* La2Ru3SnGe4 in P-4m2, no. 115: ML-r2SCAN interband imaginary permittivity ε″ at 1.25 eV 23.2
* CaCo2Sb2 in P4/nmm, no. 129: ML-r2SCAN interband imaginary permittivity ε″ at 0.5 eV 46
* CoCu3Pt6Au2 in P4mm, no. 99: ML-r2SCAN d ln M/d ln V 0.40
* Hf6Zr2Sc15Sn5 in P4/mbm, no. 127: ML-r2SCAN hyperbolic spectral bandwidth Δ(ħω) 0.000 eV
* Pd2MoO6 in P-1, no. 2: ML-HSE06 electronic part of the polarisability (αel) 18.3 Å³ per formula unit
* YLu3Zr6Ge8 in P42/mnm, no. 136: ML-r2SCAN interband imaginary permittivity ε″ at 1 eV 24.4
* Hf2ZrFeAu2Ga3 in Amm2: ML-r2SCAN crystallographic density Dx 11.8 g/cc
* YHfScS2N2 in I4/mmm, no. 139: ML-r2SCAN m*_pol (electron) 0.60 m0
* Cs2As2P in Fmmm, no. 69: ML-r2SCAN+rVV10 shifted to the HSE06 gap energy at which direct absorption first reaches 1 per micrometre 1.25 eV
* Al4HfO8 in C2/m, no. 12: ML-r2SCAN VB1–VB2 splitting 0.185 eV
* Mg(10-10) covered by NbSi2(0001): ML-r2SCAN+rVV10 contact potential difference V_CPD 0.53 eV
* SrNiZnF6 in P-31c, no. 163: ML-r2SCAN electron Fröhlich coupling constant 10.7
* Ba2SnO2S2 in C2/m, no. 12: ML-r2SCAN lattice vibrational free energy at 200 K 16.7 meV atom⁻¹
* Rb2MoO4 in Cmcm: ML-r2SCAN real part of the refractive index 1.615
* Fm-3m BaF2(111) on C2/c Ta2O5(100): ML-r2SCAN+rVV10 interface dipole (ID) -1.75 eV
* Zr3Ti3Mn4Os8 in Pmmn, no. 59: ML-r2SCAN saturation magnetization 0.004 T